Machine-learning estimates, not calculations

With estimated HSE06, we obtain for Be on Si's site next to Ta on Si's site in 3C-SiC (F-43m) (remark: shallow levels aren't counted) a (-/0) charge transition level above the VBM of 0.71 eV.

Calculations on nitrogen-site arsenic paired with aluminum-site strontium (As(N)–Sr(Al)) in wurtzite AlN with surrogate HSE06 (remark: shallow levels aren't counted) yield a (2+/3+) charge transition level above the VBM of 0.97 eV.